Learned estimates of DFT results for known or invented materials (not first-principles results):

Task: estimate the ML-DFT-r2SCAN result for SrCrN2 (strontium chromium nitride) (No. 122).
Answer: bulk modulus 112 GPa

Q: What does ML-DFT-r2SCAN give for LiLaSe2 (lithium lanthanum selenide) (No. 166)?
A: The bulk modulus is 37 GPa.